## Ti₂Cu₃/InAlAs₂ (110) interface
ML-r²SCAN results
interface energy: 0.09 J/m²

## TiN (100)–1L-InSe interface
ML-r2SCAN+rVV10 with HSE06 band edges results
remark: this method failed a lab check
electron barrier: -0.11 eV

## Cu2ThO4 (P42/nnm)
ML-r2SCAN+U results
bulk modulus: 166 GPa

## WMoS₄ (P-6m2), Sᵢ defect, in the growth that favours it most
ML-r2SCAN+rVV10 with HSE06 band edges results
remark: further charges may be stable
formation energy with Fermi level in mid gap: 3.30 eV

## VCr₂MnAl₂ (P4mm), Mn–V exchange defect, charge: 0
ML-r²SCAN results
energy to exchange two nearby atoms: -0.18 eV

## Sr₂Ga₂Ge₂O₉ (C2/c)
ML-r2SCAN+rVV10 results
estimated band gap: 3.74 eV

## Rb₂MgNiF₆ (P4/mmm)
ML-r2SCAN+U results
hole mass: 13.7 m_e

## Hf (P6/mmm), Ag at infinite dilution
ML-r²SCAN results
heat of solution from its element: 0.46 eV

## CaSb/a-HfO₂ interface
ML-r²SCAN results
remark: a learned potential made the glass
unrelaxed work of separation: 2.05 J/m²

## glassy 53SiO₂–37ZrO₂–10GeO₂ (mol%)
ML-r²SCAN results
remark: a learned potential made the glass
static dielectric constant: 8.4

## TeO₄ (P2₁)
ML-r2SCAN+rVV10 results
electron effective mass: 0.99 m_e

## GaTaO₃(110) slab (Pm-3m)
ML-r²SCAN results
surface energy: 0.34 J/m2

## ThS₂ (001) contacted by Ta₂Se₃ (10-1)
ML-r2SCAN+rVV10 with HSE06 band edges results
remark: this method failed a lab check
electron barrier: 0.71 eV

## SnZr₆P₁₂(21-31) slab (R-3)
ML-r2SCAN+rVV10 results
work function: 4.75 eV

## SiCa₂(CO₃)₂F₂(111) slab (Cmcm), from the bulk band edges
ML-HSE results
ionization potential: 7.91 eV

## BaSrTi₂O₆ (100) [perovskite (110)] contacted by TiN (100)
ML-r2SCAN+rVV10 with HSE06 band edges results
remark: this method failed a lab check
electron barrier: 0.05 eV

## Co₃Tc/a-HfO₂ interface, with 7 interfacial O atoms per nm²
ML-r²SCAN results
remark: a learned potential made the glass
unrelaxed work of separation: 2.54 J/m²

## glassy Sb₇₀Se₁₈S₈Te₄
ML-r2SCAN+rVV10 results
remark: a learned potential made the glass
formation energy: 0.00 eV/atom

## Ag₂GeS₃ (Imm2)
ML-r²SCAN results
plasma frequency: 0.51 eV

## interface of In₀.₀₆₂₅Ga₀.₉₃₇₅As₀.₂₅P₀.₇₅ with In₀.₃₁₂₅Ga₀.₆₈₇₅As₀.₈₁₂₅P₀.₁₈₇₅, coherently strained to (001)-oriented In₀.₃₁₂₅Ga₀.₆₈₇₅As
ML-HSE06 + spin-orbit coupling results
remark: this method failed a lab check
hole barrier from the first layer into the second: -0.04 eV

## Li₂TiSn(111) slab (F-43m)
ML-r²SCAN results
surface energy: 0.76 J/m2

## Zr5Si3 on diamond(111)
ML-r²SCAN results
interface energy: 3.19 J/m²

## MgCN2 (P63/m), interstitial N
ML-DD-RSH-CAM results
remark: further charges may be stable
transition level above valence band (0/-1): 3.56 eV

## TiVSb (Pmmn)
ML-r²SCAN results
resistivity at 300 K: 73 μΩ cm